Estimates from a network trained on simulations for materials that may not exist.

[ML-r²SCAN] AgRuF6 (space group R-3), neutral F vacancy, F-rich: defect formation enthalpy ΔH_f = 3.20 eV
[ML-r²SCAN+U] YTiNbO6 (space group P21/c), neutral O vacancy, O-rich: defect formation enthalpy ΔH_f = 5.91 eV
[ML-r²SCAN] Y2Zr2O7 (space group P43212), neutral Zr vacancy, Zr-rich: defect formation enthalpy ΔH_f = 15.32 eV
[ML-r²SCAN] Ni₃H₄ (space group Pm3̄m, No. 221), V_H×, H-rich: defect formation enthalpy ΔH_f = 0.10 eV